{"formula": "Ta2O3(TeO3)2", "sg": "No. 14", "case": "at 300 K", "xc": "ML-r²SCAN", "constant-volume heat capacity [MJ/(m³ K)]": 2.2}
{"formula": "InSb31O48", "sg": "No. 1", "xc": "ML-r2SCAN shifted to the HSE06 gap", "long-wavelength refractive index": 2.2}